# Values estimated by a neural network for materials that may not exist

Task: estimate the ML-HSE result for interstitial strontium (Sr_i) in Sr2Si (strontium silicide) (Pnma) (remark: further charges may be stable).
Answer: transition level above valence band (+1/0) 0.81 eV

Q: What does ML-HSE give for Zr on Er's site in Cs2NaErCl6 (Fm-3m) (remark: further charges may be stable; 4f levels left out)?
A: The transition level above valence band (+1/0) is 4.13 eV.

Q: What does ML-HSE give for manganese incorporated on the copper sublattice (Mn_Cu) in KCuS (potassium copper sulfide) (Pnma) (remark: further charges may be stable)?
A: The transition level above valence band (+1/0) is 1.23 eV.

Task: estimate the ML-r²SCAN with HSE06 band edges result for interstitial hydrogen (H_i) in Bi4V2O11 (bismuth vanadium oxide) (P-1) (remark: further charges may be stable).
Answer: transition level above valence band (+1/0) 2.33 eV

Task: estimate the ML-HSE result for Ca vacancy in CaPdTeO6 (P21) (remark: further charges may be stable).
Answer: transition level above valence band (+1/0) 0.64 eV

Q: What does ML-r²SCAN+rVV10 with HSE06 band edges give for bromine incorporated on the selenium sublattice (Br_Se) in GePRb3Se7 (P-1) (remark: further charges may be stable)?
A: The transition level above valence band (+1/0) is 1.12 eV.

Task: estimate the ML-r²SCAN+rVV10 with HSE06 band edges result for yttrium incorporated on the lead sublattice (Y_Pb) in PbO (lead oxide) (Pbcm) (remark: further charges may be stable).
Answer: transition level above valence band (+1/0) 2.98 eV

Task: estimate the ML-HSE result for Sn on In's site in In4GeAs2S (I-4) (remark: further charges may be stable).
Answer: transition level above valence band (+1/0) 0.51 eV

Q: What does ML-DD-RSH-CAM give for lanthanum incorporated on the barium sublattice (La_Ba) in BaF2 (barium fluoride) (Pnma) (remark: further charges may be stable)?
A: The transition level above valence band (+1/0) is 8.97 eV.

Task: estimate the ML-r²SCAN with HSE06 band edges result for zirconium incorporated on the magnesium sublattice (Zr_Mg) in AsFMgSr (P4/nmm) (remark: further charges may be stable).
Answer: transition level above valence band (+1/0) 1.74 eV

Q: What does ML-HSE give for aluminum incorporated on the zinc sublattice (Al_Zn) in ZnO (zinc oxide) (P6_3mc) (remark: further charges may be stable)?
A: The transition level above valence band (+1/0) is 2.47 eV.

Q: What does ML-HSE give for calcium incorporated on the magnesium sublattice (Ca_Mg) in Mg2SSe (P-4m2) (remark: further charges may be stable)?
A: The transition level above valence band (+1/0) is 0.13 eV.

Task: estimate the ML-r²SCAN with HSE06 band edges result for tungsten incorporated on the tantalum sublattice (W_Ta) in Ta2O5 (tantalum oxide) (C2/c) (remark: further charges may be stable).
Answer: transition level above valence band (+1/0) 3.62 eV

Q: What does ML-r²SCAN with HSE06 band edges give for lanthanum incorporated on the arsenic sublattice (La_As) in As6O24SrTh4 (P1) (remark: further charges may be stable)?
A: The transition level above valence band (+1/0) is 1.75 eV.

Q: What does ML-HSE give for aluminum incorporated on the germanium sublattice (Al_Ge) in CoGeO6Y2 (P2_1/c) (remark: further charges may be stable)?
A: The transition level above valence band (+1/0) is 0.39 eV.

Task: estimate the ML-DD-RSH-CAM result for promethium incorporated on the calcium sublattice (Pm_Ca) in Ca5S4Se (C2/m) (remark: further charges may be stable; 4f levels left out).
Answer: transition level above valence band (+1/0) 3.74 eV

Task: estimate the ML-r²SCAN with HSE06 band edges result for a lithium vacancy defect (v_Li) in Li3IrH6 (lithium iridium hydride) (Im-3m) (remark: further charges may be stable).
Answer: transition level above valence band (+1/0) 1.10 eV

Q: What does ML-r²SCAN give for Al on Si's site in SiO2 (P3221) (remark: further charges may be stable)?
A: The transition level above valence band (+1/0) is 0.27 eV.

Task: estimate the ML-r²SCAN with HSE06 band edges result for Al on Zn's site in MgZnO2 (P3m1) (remark: further charges may be stable).
Answer: transition level above valence band (+1/0) 3.46 eV

Task: estimate the ML-HSE result for molybdenum incorporated on the antimony sublattice (Mo_Sb) in AlO4Sb (P3_121) (remark: further charges may be stable).
Answer: transition level above valence band (+1/0) 3.64 eV

Q: What does ML-r²SCAN with HSE06 band edges give for chlorine incorporated on the oxygen sublattice (Cl_O) in FLaO (R-3m) (remark: further charges may be stable)?
A: The transition level above valence band (+1/0) is 4.93 eV.

Q: What does ML-HSE give for a selenium vacancy defect (v_Se) in ArSe2 (P2) (remark: further charges may be stable)?
A: The transition level above valence band (+1/0) is 0.21 eV.

Task: estimate the ML-HSE result for zinc incorporated on the copper sublattice (Zn_Cu) in Cu2GeMgTe4 (I-42m) (remark: further charges may be stable).
Answer: transition level above valence band (+1/0) 0.90 eV

Q: What does ML-HSE give for interstitial H in In7GeIrO8 (F-43m) (remark: further charges may be stable)?
A: The transition level above valence band (+1/0) is 1.43 eV.

Task: estimate the ML-DD-RSH-CAM result for an iodine vacancy defect (v_I) in Bi2ILuO4 (P4/mmm) (remark: further charges may be stable).
Answer: transition level above valence band (+1/0) 2.55 eV

Task: estimate the ML-HSE result for a scandium vacancy defect (v_Sc) in Fe7O32P8Sc (P1) (remark: further charges may be stable).
Answer: transition level above valence band (+1/0) 0.90 eV

Q: What does ML-r²SCAN with HSE06 band edges give for S on P's site in PtSi3P2 (P1) (remark: further charges may be stable)?
A: The transition level above valence band (+1/0) is 0.97 eV.

Task: estimate the ML-r²SCAN with HSE06 band edges result for fluorine incorporated on the oxygen sublattice (F_O) in O6SnSrTe (P312) (remark: further charges may be stable).
Answer: transition level above valence band (+1/0) 3.56 eV

Q: What does ML-r²SCAN with HSE06 band edges give for titanium incorporated on the sulfur sublattice (Ti_S) in Li4P2S6 (P-3m1) (remark: further charges may be stable)?
A: The transition level above valence band (+1/0) is 1.89 eV.

Q: What does ML-HSE give for nitrogen incorporated on the oxygen sublattice (N_O) in CdNbO3 (cadmium niobium oxide) (C2/m) (remark: further charges may be stable)?
A: The transition level above valence band (+1/0) is 0.37 eV.

Q: What does ML-r²SCAN+rVV10 with HSE06 band edges give for a fluorine vacancy defect (v_F) in F22KrNb4 (P1) (remark: further charges may be stable)?
A: The transition level above valence band (+1/0) is 3.51 eV.

Q: What does ML-HSE give for Sc on Y's site in SrYScTe4 (Pnma) (remark: further charges may be stable)?
A: The transition level above valence band (+1/0) is 0.01 eV.